Predictions of a model fitted to DFT for known or invented materials (not calculations).

formula, space group, case, theory, remark, result
Pt₁₂Cu₆Sb, R3̄, (101̄4) face, ML-r²SCAN, -, surface energy 1.65 J/m2
β-Al0.75In0.25GaO3/β-Al1.5In0.5O3 on β-Al1.25In0.5Ga0.25O3(001), -, -, an ML model of a dielectric-dependent hybrid + SOC, this method failed a lab check, electron barrier from the first layer into the second 0.36 eV
film of Pd₃Sn(100) on YSe(100), -, -, ML-r2SCAN+rVV10, this method failed a lab check, work of separation 2.56 J/m²
In2Cu2Hg, P4/mbm, (201) surface, ML-RPBE, -, adsorption energy of COOH by RPBE -0.03 eV
BaHgBi₂, P4bm, -, ML-r2SCAN+rVV10, -, formation energy -0.58 eV/atom
Ru₃Co–HfSiO₄ interface, -, -, ML-r²SCAN, a learned potential made the glass; this method failed a lab check, effective work function 4.65 eV
Ag₂MgTiS₄, C2/m, -, ML-HSE06, -, estimated band gap 1.06 eV
strontium gallium tantalate, I4/mmm, -, ML-r2SCAN+U, -, hole mass 1.73 m_e
monolayer antimonene on Ni(100), -, -, ML-r2SCAN+rVV10, -, unrelaxed work of separation 1.97 J/m²
Y6Mg4Zn5Ga5, I4/mmm, -, ML-r²SCAN, -, formation energy -0.49 eV/atom
ZnPt(CN)4, P42/mcm, -, ML-HSE06, -, electronic permittivity 2.51
NaSrP, P4/nmm, interstitial Na, ML-HSE06, further charges may be stable, transition level above valence band (+1/0) 1.93 eV
Cr(110)/RuB₂(110) interface, -, -, ML-r2SCAN+rVV10, this method failed a lab check, work of separation 4.64 J/m²
4H-SiC/Sn₀.₆Ti₀.₄O₂ interface, -, -, ML-r2SCAN with hybrid band edges, a learned potential made the glass; this method failed a lab check, electron barrier -0.86 eV
Li2BaMg2Si2, R-3m, -, ML-r²SCAN, -, plasma frequency 1.04 eV
Al, Fm-3m, dilute Si solute, ML-r²SCAN, -, heat of solution from its element 0.66 eV
Y2Cu2Sn, I41/amd, -, ML-r²SCAN, -, phonon-limited resistivity at 300 K 55 μΩ cm
boron titanium aluminum oxide glass (B₀.₆₇Ti₀.₁₇Al₀.₁₆O₁.₅₈₅), -, -, ML-r²SCAN, a learned potential made the glass, static dielectric constant 5.84
Mn4Ge11, P-1, "Ge and Mn on each other's sites, charge: 0", ML-r²SCAN, -, energy to exchange two nearby atoms 1.69 eV
C₁₇H₁₁BrN₂, P1̄, -, ML-r2SCAN+rVV10, -, estimated band gap 2.39 eV
amorphous Al66Si14Zr13Li7 oxide, -, -, ML-r2SCAN+rVV10, a learned potential made the glass, Young's modulus 130 GPa
TaB(111)/KZnF₃(110) contact, -, -, ML-r2SCAN+rVV10 with HSE06 band edges, this method failed a lab check, electron barrier 1.90 eV
AlHfVO₆, P2₁/m, vacancy on the oxygen sublattice, ML-HSE06, further charges may be stable, transition level above valence band (+1/0) 3.24 eV
lithium aluminum selenide, I4̄2d, boron substitutional on selenium, ML-r2SCAN+rVV10 with HSE06 band edges, further charges may be stable, transition level above valence band (0/-1) 1.72 eV